Machine-learning estimates, not calculations

At the ML-estimated HSE06 level, In on Hf's site next to La on Hf's site in monoclinic HfO2 (P21/c) (remark: shallow levels aren't counted) shows a transition level above valence band (0/-2) of 1.31 eV.